Estimates for ideal, clean interfaces

Q: What does ML-r²SCAN+rVV10 give for tetragonal PdHg (111) on orthorhombic Mg$_{2}$SiO$_{4}$ (100) (remark: this method failed a lab check: work of separation)?
A: The work of separation is 0.92 J/m².

Q: What does ML-r²SCAN+rVV10 give for rhombohedral SrSn$_{2}$As$_{2}$ (0001) on α-Ta (110)?
A: The work of separation is 1.72 J/m².

Q: What does ML-r²SCAN+rVV10 give for cubic Sr$_{3}$SnO (100) on tetragonal BaO$_{2}$ (001) (remark: this method failed a lab check: work of separation)?
A: The work of separation is 1.22 J/m².

Task: estimate the ML-r²SCAN+rVV10 result for Fm-3m Au(110) on I4/mmm Sr2TiO4(110) (remark: this method failed a lab check: work of separation).
Answer: work of separation 0.82 J/m²

Task: estimate the ML-r²SCAN+rVV10 result for the interface between K (110) and Li$_{3}$PO$_{4}$ (010) (remark: this method failed a lab check: a work of adhesion's change between two substrates).
Answer: work of separation 0.37 J/m²

Task: estimate the ML-r²SCAN+rVV10 result for cubic TaN (100) on defect chalcopyrite ZnIn$_{2}$Te$_{4}$ (001) (remark: this method failed a lab check: work of separation).
Answer: work of separation 1.33 J/m²

Task: estimate the ML-r²SCAN+rVV10 result for rhombohedral CaCN$_{2}$ (11$\bar{2}$0) on monoclinic NdCuS$_{2}$ (001).
Answer: work of separation 0.71 J/m²

Q: What does ML-r²SCAN+rVV10 give for cubic HfN (100) on monoclinic LuNbO$_{4}$ (110) (remark: this method failed a lab check: work of separation)?
A: The work of separation is 1.51 J/m².

Q: What does ML-r²SCAN+rVV10 give for hexagonal Pt$_{2}$Ge (11$\bar{2}$1) on monoclinic TaSb$_{2}$ (001)?
A: The work of separation is 3.19 J/m².

Task: estimate the ML-r²SCAN+rVV10 result for Pm-3m SmRh(111) on Pm-3m BaZrO3(100) (remark: this method failed a lab check: work of separation).
Answer: work of separation 2.12 J/m²

Task: estimate the ML-r²SCAN+rVV10 result for Zn(0001) on MoN(10−11) (δ-MoN structure) (remark: this method has passed no lab check, and failed one on pairs that react).
Answer: work of separation 2.16 J/m²

Q: What does ML-r²SCAN+rVV10 give for orthorhombic PtSi (100) on cubic CdS (110) (remark: this method failed a lab check: work of separation)?
A: The work of separation is 1.66 J/m².

Q: What does ML-r²SCAN+rVV10 give for Im-3m V(111) on Pnma Co2Si(001)?
A: The work of separation is 5.61 J/m².

Task: estimate the ML-r²SCAN+rVV10 result for CsCl-type HoHg (110) on tetragonal TiAl (101).
Answer: work of separation 2.51 J/m²

Task: estimate the ML-r²SCAN+rVV10 result for hexagonal Zn (10$\bar{1}$0) on NaCl-type NdTe (100).
Answer: work of separation 1.17 J/m²

Task: estimate the ML-r²SCAN+rVV10 result for cubic LuS (100) on cubic AlP (100) (remark: this method failed a lab check: work of separation).
Answer: work of separation 1.71 J/m²

Task: estimate the ML-r²SCAN+rVV10 result for tetragonal Ta$_{2}$Si (211) on hexagonal BaAgP (10$\bar{1}$0) (remark: this method failed a lab check: work of separation).
Answer: work of separation 1.8 J/m²

Task: estimate the ML-r²SCAN+rVV10 result for the interface between Os (0001) and Al-terminated Ti$_{2}$AlN (0001) (remark: this method has passed no lab check, and failed one on pairs that react).
Answer: work of separation 4.17 J/m²

Q: What does ML-r²SCAN+rVV10 give for R-3m PdCoO2(0001) on Fd-3m Ge(110) (remark: this method failed a lab check: work of separation)?
A: The work of separation is 3.99 J/m².

Task: estimate the ML-r²SCAN+rVV10 result for Pm-3m HoHg(111) on F-43m CdSe(100) (remark: this method failed a lab check: work of separation).
Answer: work of separation 2.31 J/m²

Q: What does ML-r²SCAN+rVV10 give for trigonal Ag$_{2}$F (01$\bar{1}$1) on fcc Pd (111)?
A: The work of separation is 2.13 J/m².

Task: estimate the ML-r²SCAN+rVV10 result for orthorhombic TiSi (110) on antifluorite Rh$_{2}$P (111).
Answer: work of separation 2.75 J/m²

Task: estimate the ML-r²SCAN+rVV10 result for orthorhombic GeSe (001) on cubic RuGe (100).
Answer: work of separation 1.34 J/m²

Q: What does ML-r²SCAN+rVV10 give for Fm-3m GeTe(100) on C2/m BiS2(10-1)?
A: The work of separation is 0.71 J/m².

Task: estimate the ML-r²SCAN+rVV10 result for the interface between RuAl (110) and TiSi-terminated Ti$_{5}$Si$_{3}$ (0001) (remark: this method has passed no lab check, and failed one on pairs that react).
Answer: work of separation 4.21 J/m²

Q: What does ML-r²SCAN+rVV10 give for Pm-3m CsPbBr3(100) on Fd-3m ZnRh2O4(100)?
A: The work of separation is 1.07 J/m².

Q: What does ML-r²SCAN+rVV10 give for L21 Co$_{2}$MnGe (111) on antifluorite Na$_{2}$O (111) (remark: this method failed a lab check: work of separation)?
A: The work of separation is 1.9 J/m².

Q: What does ML-r²SCAN+rVV10 give for Pnma Co2Si(100) on I4/mcm Ni2B(211)?
A: The work of separation is 5.18 J/m².

Task: estimate the ML-r²SCAN+rVV10 result for P6/mmm LaGa2(10-11) on I4/mcm CuAl2(110).
Answer: work of separation 1.97 J/m²

Task: estimate the ML-r²SCAN+rVV10 result for tetragonal TaO$_{2}$ (100) on orthorhombic ZrSi (001).
Answer: work of separation 2.12 J/m²

Q: What does ML-r²SCAN+rVV10 give for Im-3m Na(100) on P63/mmc Co(10-10)?
A: The work of separation is 1.57 J/m².

Q: What does ML-r²SCAN+rVV10 give for orthorhombic HfSi$_{2}$ (010) on tetragonal ZnGa$_{2}$S$_{4}$ (100) (remark: this method failed a lab check: work of separation)?
A: The work of separation is 1.67 J/m².